Machine-learning estimates, not calculations

When the Ni3N(11-21) [P6322]/Sn(110) [I41/amd] interface is calculated with ML-r2SCAN+rVV10, the work of separation is 2.73 J m-2.
When the Cs(110) [Im-3m]/TaN(100) [Fm-3m] interface is calculated with ML-r2SCAN+rVV10, the work of separation is 0.42 J m-2.
When the CuPd(110)/W-terminated WC(0001) (tungsten carbide structure) interface is calculated with ML-r2SCAN+rVV10 (remark: this method has passed no lab check, and failed one on pairs that react), the work of separation is 4.57 J m-2.
We ran ML-r2SCAN+rVV10 on the Ni(001)/ZnF2(110) (rutile structure) interface (remark: this method failed a lab check: a work of adhesion's change between two substrates) and found that its work of separation is 0.96 J m-2.
When Im-3m Li(111) on P63/mmc WSe2(0001) is calculated with ML-r2SCAN+rVV10 (remark: this method failed a lab check: work of separation), the work of separation is 0.79 J m-2.
When the ScPt3(100) [Pm-3m]/Hf5Al3N(10-10) [P63/mcm] interface is calculated with ML-r2SCAN+rVV10, the work of separation is 5.29 J m-2.
We ran ML-r2SCAN+rVV10 on the Na2PtO2(011) [Immm]/TlI(010) [Cmcm] interface and found that its work of separation is 0.64 J m-2.
We ran ML-r2SCAN+rVV10 on the Ni(001)/N-terminated MoN(11−20) (δ-MoN structure) interface (remark: this method has passed no lab check, and failed one on pairs that react) and found that its work of separation is 2.66 J m-2.
When the PrMg(100) [Pm-3m]/BaCu4S3(010) [Cmcm] interface is calculated with ML-r2SCAN+rVV10 (remark: this method failed a lab check: work of separation), the work of separation is 1.39 J m-2.
We ran ML-r2SCAN+rVV10 on the Nb(111) [Im-3m]/RbDyS2(10-14) [R-3m] interface (remark: this method failed a lab check: work of separation) and found that its work of separation is 1.76 J m-2.
When the BiO2(100) [C2/c]/Ba3SiO5(110) [I4/mcm] interface is calculated with ML-r2SCAN+rVV10, the work of separation is 1.48 J m-2.
We ran ML-r2SCAN+rVV10 on the Zn(0001)/SnO2(100) (rutile structure) interface (remark: this method failed a lab check: a work of adhesion's change between two substrates) and found that its work of separation is 0.85 J m-2.
We ran ML-r2SCAN+rVV10 on I4/mcm Co2B(110) on Fm-3m ZrO2(111) (remark: this method failed a lab check: work of separation) and found that its work of separation is 1.86 J m-2.
When the Pt3Ge2(100) [Pnma]/ZrPtGe(001) [Pnma] interface is calculated with ML-r2SCAN+rVV10, the work of separation is 3.35 J m-2.
When the TaAs2(20-1) [C2/m]/SrCaSi(100) [Pnma] interface is calculated with ML-r2SCAN+rVV10 (remark: this method failed a lab check: work of separation), the work of separation is 1.44 J m-2.
We ran ML-r2SCAN+rVV10 on the MoO2(101) [P42/mnm]/Pt2B(0001) [P63/mmc] interface and found that its work of separation is 2.49 J m-2.